rhombohedral SrPrON in R3m, No. 160 | ML-DFT (r2SCAN) | mean phonon frequency 229 cm-1
rhombohedral Hg4SeS3 in R3m, No. 160 | ML-r2SCAN+rVV10 | mean phonon frequency 132 cm-1